Formula & Space group & System & Theory & BEEF-vdW hydrogen adsorption energy E$_{ads}$ [eV] \\
\hline
PdNi & Pm$\bar{3}$m & (310) face & ML-BEEF-vdW, on RPBE's structures & -0.31 \\